Rough figures, taken from calculations and perturbed at random.

Going by approximate DFT (r2SCAN), the barrier to migration along the (0 0 1) plane for F migration by the interstitial mechanism in InGaAs2 (P-4m2, ordered zinc-blende, charge -1) (remark: The lowest form's or the saddle's largest moves, in the smaller cell and then in HSE06, add up to over 0.8 Å, so HSE06's value is less sure) should be 0.1 eV.
Approximate DFT (r2SCAN) | a complex of an O vacancy defect and substitutional N on the O site in cassiterite (SnO2) | lowest total energy found for defects 4.71 Å apart minus that of the nearest pair in the +1 charge state | about 0.8 eV
For a complex of substitutional Sc on the Zr site and substitutional Ca on the Zr site in monoclinic ZrO2 (remark: the host may rearrange around Ca_Zr–Sc_Zr(-1)), we find the approximate hybrid DFT (HSE06) metastable double acceptor level (-/2-) above E_v to be 1.32 eV.
For a complex of substitutional B on the Ga site and substitutional B on the Ga site in zinc-blende GaAs, approximate hybrid DFT (HSE06) gives the binding energy E_b (neutral defects, positive means attraction) as -0.1 eV.
Approximate PBE0 | substitutional N on the O site in monoclinic Ga1 In1 O4 Zn1 (P2/m, monoclinic, atomically ordered alloy) (remark: N_O(+4) may not be converged) | metastable transition level (4+/3+) above E_v | 1.7 eV
Density functional theory with approximate hybrid DFT (HSE06) puts the binding energy E_b (neutral defects, positive means attraction) for a complex of substitutional Al on the Zr site and substitutional Al on the Zr site in monoclinic Hf1 O4 Zr1 (Pc, monoclinic, atomically ordered alloy) (remark: the host may rearrange around Al_Zr–Al_Zr(0)) at 1.34 eV.
The approximate hybrid DFT (HSE06) functional places the binding energy E_b (Al_{Hf}^- + N_{O}^- ⇌ (Al_{Hf}–N_{O})^2-, positive means attraction) for Al on Hf's site next to N on O's site in monoclinic HfO2 (P21/c) at -0.1 eV.
Method: approximate hybrid DFT (HSE06); property: binding energy E_b (neutral defects, positive means attraction); structure: a complex of an O vacancy defect and substitutional B on the Mg site in periclase (MgO) (remark: B_Mg–v_O can rearrange into a lower defect); value: about 0.71 eV.
If you need the highest solute-jump saddle-point energy E_sp for Vac_{In}-mediated La_{In} diffusion in bixbyite In2O3 (Ia-3, cubic, q = -3), approximate DFT (r2SCAN) gives 1.77 eV.
If approximate DFT (r2SCAN) is used for a complex of substitutional N on the O site and substitutional F on the O site in m-ZrO2 (remark: F_O–N_O(+5) may not be converged), the resulting transition level (5+/3+) above E_v is about 0.4 eV.
For a complex of an O vacancy defect and substitutional Ti on the In site in bixbyite In2O3 (Ia-3, cubic), the binding energy E_b (Fermi level at the host's own trapped hole's level, positive means attraction) expected from approximate hybrid DFT (HSE06) is -0.05 eV.
Turning to B substituting for Ga or In at the In0.25Ga0.75As/GaAs(001) interface (at a coverage of 0.78 × 10¹⁴ atoms cm⁻²), the approximate DFT (r2SCAN) shift of the VBO and CBO (In0.25Ga0.75As − GaAs) amounts to -0.02 eV.
For the shift in band alignment of Si0.75Ge0.25 with respect to silicon for N in place of Ge or Si at the interface of Si0.75Ge0.25 on Si(110) (1.19×10¹⁴ per cm²) (remark: another sort of site lies lower; the alloy is an ordered stand-in), the approximate DFT (r2SCAN) value is about -0.02 eV.
With approximate hybrid DFT (HSE06), the binding energy E_b (neutral defects, positive means attraction) for a complex of substitutional N on the O site and substitutional F on the O site in hafnon (HfSiO4) is 3.73 eV.
The short answer is that the approximate PBE0 donor level (+/0) above E_v for O on N's site next to O on N's site in h-BN (P63/mmc) is 3.89 eV.
Property: W_sep (unrelaxed); system: PdZr on amorphous Al2O3 (remark: a learned potential made the glass); approximate DFT (r2SCAN) value: 2.25 J/m².
